README: all listed values are machine-learned estimates of what the stated method would give and should not be cited as calculations or measurements. Some random noise has been added.

According to ML-estimated r2SCAN, the relaxed work of separation (cost per unit area of detaching the film, with the impurity on the more favourable face) for RuAl(110) on Re-ended rhenium diboride-type ReB2(0001) with 1.4e15 N atoms per square centimetre trapped beneath the film (remark: not checked against measurements) equals 2.9 J/m².
The ML-estimated r2SCAN+rVV10 result for the relaxed separation work (lower of the values for leaving the impurity on the film or on the substrate) of the interface between Ti(0001) and SnO2(110) (rutile structure) containing Si at an areal density of 7.0 nm^-2 (remark: this method failed a lab check: a work of adhesion's change between two substrates) is about 3.5 J/m2.
Within ML-estimated r2SCAN+rVV10, the relaxed work of separation (cost per unit area of detaching the film, with the impurity on the more favourable face) for an interface holding 1.4e15 Zr atoms per square centimetre between Pd(111) and MoB2(10-14) (rhombohedral MoB2 structure) (remark: this method has passed no lab check, and failed one on pairs that react) comes to 5.0 J/m2.
If you need the relaxed work of separation for fluorite-type NiSi2(110) coated with Au(111), with 7.3e14 atoms/cm² of B at the boundary (remark: this method has passed no lab check, and failed one on pairs that react), ML-estimated r2SCAN+rVV10 gives 1.92 J/m2.
The ML-estimated r2SCAN+rVV10 data give the interfacial work of separation (both surfaces relaxed, impurity retained by the one that binds it more strongly) for the Be(0001)-on-Mo-ended MoB2(0001) (rhombohedral MoB2 structure) interface carrying an amount of Si equivalent to 0.14 ML (remark: this method has passed no lab check, and failed one on pairs that react) as 3.21 J/m².
For a layer of In(101) on a substrate of LaGaO3(120) (orthorhombic perovskite structure) with 6.1e14 atoms/cm² of N sandwiched between them (remark: this method failed a lab check: a work of adhesion's change between two substrates), we find the ML-estimated r2SCAN+rVV10 impurity-modified work of separation to be 1.2 J/m2.
The ML-estimated r2SCAN+rVV10 number for the relaxed separation work of Pt(001) in contact with RuO2(100) (rutile structure) across an interface containing 4.8e14 atoms/cm² of H (remark: this method has passed no lab check, and failed one on pairs that react) is 1.67 J/m².
In ML-estimated r2SCAN+rVV10, the relaxed work of separation associated with Rh(111) on rock salt-type TiN(001) with 3.4e14 atoms/cm² of Ti trapped beneath the film (remark: this method has passed no lab check, and failed one on pairs that react) is 3.38 J/m².
The ML-estimated r2SCAN+rVV10 prediction for the relaxed adhesion energy (work per area to split the interface, minimized over which surface keeps the impurity) of the Nb(110)/wurtzite-type GaN(10-10) stack with F at a dose of 6.1e14 cm^-2 between the layers (remark: this method failed its lab check) is about 1.2 J/m2.
